# Learned estimates of DFT results for real and hypothetical materials (not first-principles results)

We ran ML-HSE06 hybrid DFT on monoclinic BiCaKS3 (P21/m, monoclinic) and found that its predicted lowest direct energy gap with spin–orbit effects is 2.11 eV.
We ran ML-r²SCAN+rVV10 and r²SCAN on tetragonal GeSe2Sr (I-42m, tetragonal) and found that its valence-band Fröhlich constant is 1.22.
When monoclinic Ba2CuLaNiSc2Se8 (P21/m, monoclinic) (300 K) is calculated with ML-r2SCAN meta-GGA, the frequency at 90% cumulative lattice thermal conductivity is 110 1/cm.
When orthorhombic Ag4Y3Zn4 (Immm, orthorhombic) is calculated with ML-r2SCAN meta-GGA, the interband imaginary permittivity ε″ at 1 eV is 34.6.
When MgMn2GeO6 (R3) is calculated with ML-r²SCAN+U, the transverse wave speed cT is 4.10 km/s.
When monoclinic Cu2Ir5Os3 (C2, monoclinic) is calculated with ML-r2SCAN meta-GGA, the interband imaginary permittivity ε″ at 1.25 eV is 64.
When monoclinic O10Sc2Si3Sr (P21/m, monoclinic) (300 K) is calculated with ML-r2SCAN meta-GGA, the frequency at 50% cumulative lattice thermal conductivity is 67.2 1/cm.
When rhombohedral AuCa2Pd8Zn (R-3m, rhombohedral) is calculated with ML-r2SCAN meta-GGA, the reflectance at 550 nm is 57.8 %.